Formula & Symmetry & Theory & Predicted band gap [eV] \\
\hline
Ta$_3$Mn$_6$SiB$_7$ & P$\bar{4}$m2 & ML-r2SCAN meta-GGA & 0.00 \\